Estimated by a model fitted to DFT

Y<sub>2</sub>C(10-14) grown on K<sub>2</sub>O(110) by surrogate r2SCAN+rVV10 (remark: this method failed a lab check: work of separation) → work of separation 1.34 J/m²
Ag<sub>2</sub>SiS<sub>3</sub>(001) grown on Sr<sub>4</sub>As<sub>2</sub>O(001) by surrogate r2SCAN+rVV10 → work of separation 0.92 J/m²